Estimates, from a fitted model

ML-estimated highest phonon frequency [wavenumbers]:
MnLaO2: 480
NbSe4: 310
Na2Se5: 250
BaCa(MoO4)2 (space group I41/a): 900
MnZn1.84Mg0.16P2: 370
K2Mn2.9Cu0.1FeN8: 1300
Ge4Te3Se0.64O0.36: 290
LaPdBi2: 140
bismuth selenochloride (BiSeCl) (space group P3m1): 220
TbRe2Si2: 440
Ca0.98Fe3.6Ru0.4Sb12.08: 260
KCs2InCl6: 310
GdGa3B4TeO14: 1300
PtH2O2 (space group P-3m1): 2600
CdAg2GeSe4: 280
Nd3AuO6: 620
Cu2HgGeO4: 740
K8As7P11: 520
AgIn0.3Ga0.7Te2: 210
BaY1.4In0.6O4 (space group I-4): 630
AgBi(ClSe3)2: 290
NdGa3Cr4O12: 740
Tl3P5O14: 1200
Li2PtC2: 1900